Properties predicted by machine learning for materials that may not exist:

Compound	Symmetry	Method	Shear modulus [GPa]
Ta5Ru6Pd	Immm	ML-r2SCAN	92